Estimates, from a fitted model

# ML-estimated energy gap [eV]; ML-estimated thermal conductivity λ [W/(cm K)]
C2Ca6FeN7 = 1.9, 0.0326
V2Te1.9W0.1O9 = 2.2, 0.0186
Ca3.03Gd0.97Bi3 = 0.26, 0.0134
Cd0.04OZn0.96 = 3.1, 0.187
BaGa2SnO6 = 3.9, 0.0322
Na2.7K0.3Sb = 1.1, 0.0146
Cd2GaAgTe4 = 1.2, 0.0137
Pd0.02Pt0.98O = 1.0, 0.191